# Approximate values from a learned model for materials that may not exist (not calculations)

* ordered Ba₀.₂₅Sr₀.₇₅BSe₃ in P1, No. 1, (1 1 0)-oriented surface: ML-r2SCAN+rVV10 surface energy 0.42 J/m2
* MgC₂ in P6̄m2, No. 187, (101̄1)-oriented surface: ML-r²SCAN surface energy 0.58 J/m2
* Ca₂LaTe₆Pt₃ in P3̄m1, No. 164, (101̄1)-oriented surface: ML-r²SCAN surface energy 0.43 J/m2
* LiSn₄S₈ in F4̄3m, No. 216, (1 1 1)-oriented surface: ML-r²SCAN surface energy 0.19 J/m2
* Cd₂₀ZnO₂₁ in C2/m, No. 12, (1 0 0)-oriented surface: ML-r²SCAN surface energy 0.74 J/m2
* Ca2NbO3N in Cmcm, (001) surface: ML-r²SCAN surface energy 1.05 J/m2
* Zn4SbAsCl2 in I-42m, (100) surface: ML-r2SCAN+rVV10 surface energy 0.44 J/m2
* Ti₃Ta₂CrGe₄ in Amm2, No. 38, (0 0 1)-oriented surface: ML-r²SCAN surface energy 1.90 J/m2
* NdAlBi₂ in Pm, No. 6, (0 0 1)-oriented surface: ML-r2SCAN+rVV10 surface energy 0.78 J/m2
* KCuIn₂S₄ in P1̄, No. 2, (1 1 3)-oriented surface: ML-r2SCAN+rVV10 surface energy 0.52 J/m2
* Ga₆PoSe₉ in Fdd2, No. 43, (0 1 0)-oriented surface: ML-r2SCAN+rVV10 surface energy 0.45 J/m2
* Zr7Mn2Ru2BO2 in Imm2, (112) surface: ML-r²SCAN surface energy 2.02 J/m2
* KIr₃Te₈ in P1̄, No. 2, (2 0 1)-oriented surface: ML-r²SCAN surface energy 0.35 J/m2
* MnFe₃Ge₄ in R3, No. 146, (112̄3)-oriented surface: ML-r²SCAN surface energy 1.06 J/m2
* Y₂Zn₄HfO₄S₅ in P4̄m2, No. 115, (1 0 0)-oriented surface: ML-r²SCAN surface energy 0.89 J/m2
* BTaO₃ in Pm3̄m, No. 221, (3 1 0)-oriented surface: ML-r2SCAN+rVV10 surface energy 0.70 J/m2